{"compound": "In₃MgCa", "space_group": "I4̄m2, tetragonal", "method": "ML-r2SCAN meta-GGA", "incompressibility [GPa]": 44.1}
{"compound": "SnZn₂SiP₄", "space_group": "I4̄, tetragonal", "method": "ML-r2SCAN meta-GGA", "incompressibility [GPa]": 82}
{"compound": "Ru₈Mn₄Y₃La₆", "space_group": "P2₁, monoclinic", "method": "ML-r2SCAN meta-GGA", "incompressibility [GPa]": 81}
{"compound": "Na4SrLa3Ta2V6O24", "space_group": "P1", "method": "ML-r2SCAN meta-GGA", "incompressibility [GPa]": 176}
{"compound": "CuPtIn2", "space_group": "P1", "method": "ML-r2SCAN meta-GGA", "incompressibility [GPa]": 112}
{"compound": "La3Zr2In3", "space_group": "P63/mcm", "method": "ML-r2SCAN meta-GGA", "incompressibility [GPa]": 56}
{"compound": "SnCuDy₃S₇", "space_group": "P3̄1m, trigonal", "method": "ML-r2SCAN meta-GGA", "incompressibility [GPa]": 67}
{"compound": "Y₄PS₂", "space_group": "Cmcm, orthorhombic", "method": "ML-r²SCAN+rVV10", "incompressibility [GPa]": 87}
{"compound": "MoTa₈", "space_group": "I4/mmm, tetragonal", "method": "ML-r2SCAN meta-GGA", "incompressibility [GPa]": 207}
{"compound": "Cu₆La₉Ca₂RaN₁₂", "space_group": "Amm2, orthorhombic", "method": "ML-r2SCAN meta-GGA", "incompressibility [GPa]": 104}
{"compound": "PtBiBa₂O₆", "space_group": "Fm3̄m, cubic", "method": "ML-r2SCAN meta-GGA", "incompressibility [GPa]": 138}
{"compound": "Rb2Pd3SnSe6", "space_group": "R-3m", "method": "ML-r²SCAN+rVV10", "incompressibility [GPa]": 29.2}